Machine-learning estimates, not calculations

We ran surrogate HSE06 on In on Hf's site next to interstitial vanadium (V, which isn't a vacancy) in monoclinic HfO2 (space group P21/c) (remark: shallow levels aren't counted) and found that its (0/1-) charge transition level above the VBM is 4.27 eV.

We ran ML-predicted HSE06 on the 1NN complex of the Mg-on-Ge substitution with one As atom in place of a host Ge atom in rutile GeO2 and found that its binding energy (positive if they attract) (between neutral defects) is 3.71 eV.

When N at a site normally held by Si with Ti on the Si sublattice as its nearest neighbour in 3C-SiC is calculated with estimated HSE06, the binding energy (positive if they attract) (between neutral defects) is 0.34 eV.

We ran estimated HSE06 on the Se_O-F_i pair in α-Al2O3 (space group R-3c) (remark: shallow levels aren't counted) and found that its ε(+3/+2) measured down from the conduction band edge is 7.5 eV.

When a Cl atom at an interstitial site paired with a Fe atom at an interstitial site in monoclinic Ga2O3 is calculated with ML-HSE06, the pair binding energy (Cl_i(0) + Fe_i(+1) → Cl_i–Fe_i(+1)) is 0.42 eV.

When Ag on Ga's site next to interstitial Li in CuAu-I ordered InGaAs2 (space group P-4m2) (an ordered alloy) is calculated with ML-HSE06, the binding energy (positive if they attract) (Fermi level at the conduction band's bottom) is 0.8 eV.

We ran surrogate HSE06 on the Ca_Zr-W_Zr pair in monoclinic ZrO2 (space group P21/c) (remark: shallow levels aren't counted) and found that its location of ε(+3/+2) above the valence band edge is 0.21 eV.

When a Cl_i interstitial beside C substituting for S in 2H-MoS2 (space group P63/mmc) is calculated with ML-predicted HSE06 (remark: shallow levels aren't counted), the ε(+1/0) above the valence band maximum is 0.11 eV.

We ran ML-predicted HSE06 on a single Te atom replacing P and Be on the Ga sublattice on neighbouring sites in zinc-blende GaP and found that its binding energy (positive if they attract) (between neutral defects) is 2.94 eV.

When a nearest-neighbor pair of a Fe interstitial and Li substituting for Al in wurtzite AlN is calculated with estimated HSE06, the binding energy (positive if they attract) (Li_Al(-1) + Fe_i(+1) → Li_Al–Fe_i(0)) is 2.81 eV.

When C substituting for N immediately neighbouring one Zr atom in place of a host Si atom in β-Si3N4 is calculated with ML-predicted HSE06, the binding energy when E_F lies at the conduction band's bottom is -1.65 eV.

When boron at a lanthanum site next to hafnium on the lanthanum site in A-La2O3 is calculated with surrogate HSE06, the binding energy of the pair in charge state +2 is 0.32 eV.

When C on Si's site next to Y on Si's site in orthorhombic Si2N2O is calculated with ML-HSE06 (remark: shallow levels aren't counted), the transition level above valence band (0/-1) is 1.7 eV.

We ran estimated HSE06 on a nearest-neighbor pair of Sn on the Ga site and Li in place of one Ga atom in wurtzite GaN and found that its binding energy evaluated at the conduction band's bottom is 1.01 eV.

When a complex of an Al atom occupying a Zn site and C in place of one Te atom in zinc-blende ZnTe is calculated with ML-estimated HSE06, the binding energy (positive if they attract) (Al_Zn(+1) + C_Te(-2) → Al_Zn–C_Te(-1)) is 1.03 eV.

We ran ML-estimated HSE06 on vacancy-assisted Sc on C sites (with V_C), q = -2 in C (diamond-cubic) and found that its kinetic barrier to long-range diffusion is 8.25 eV.

When a complex of Be in place of one In atom and an extra, interstitial Co atom in cubic In2O3 is calculated with ML-predicted HSE06, the pair binding energy for a Fermi level at mid-gap is 1.83 eV.

When the first-neighbour pair formed by a vacancy left by a missing Ga atom and one K atom in an interstitial position in crystalline InGaZnO4, with Ga and Zn ordered in rows is calculated with ML-predicted HSE06 (remark: shallow levels aren't counted), the transition level for -1/-2 relative to the VBM is 1.17 eV.

When vacancy-assisted As on Ta sites (with V_Ta) in TaN (WC-type) is calculated with surrogate r2SCAN, the diffusion barrier is 3.21 eV.

We ran ML-estimated r2SCAN on the Fe_Co-V_Co pair in Co (hcp) and found that its kinetic barrier to long-range diffusion is 0.75 eV.

When O on N's site next to Ta on B's site in cubic BN is calculated with surrogate HSE06, the energy released by the reaction O_N(+1) + Ta_B(+1) → O_N–Ta_B(+2) is -0.21 eV.

We ran ML-estimated HSE06 on silicon substituting for tin beside selenium substituting for oxygen in rutile SnO2 (remark: shallow levels aren't counted) and found that its ε(+4/+2) referenced to the valence band edge is 0.77 eV.

We ran ML-estimated HSE06 on N at a site normally held by O with a single Sc atom replacing Ti as its nearest neighbour in anatase (TiO2) and found that its reaction energy gain for N_O(-1) + Sc_Ti(-1) → N_O–Sc_Ti(-2) is -0.33 eV.

We ran ML-HSE06 on the nearest-neighbour configuration of one C atom in place of a host Sb atom and a vacancy on the Sb sublattice in zinc-blende GaSb and found that its binding energy (positive if they attract) (C_Sb(-1) + v_Sb(-1) → C_Sb–v_Sb(-2)) is 0.04 eV.